amorphous SiO2/HfO2 with an oxide layer of 75% Pm and 25% Nd by ML-DFT-r2SCAN (remark: a learned potential made the glass; this method failed a lab check; the HfO2 is largely crystalline) → shift in threshold voltage -0.561 V
amorphous 51.5Ta2O5-48.5ZrO2 (mol%) by ML-r2SCAN+rVV10 (remark: a learned potential made the glass) → modulus of elasticity 103 GPa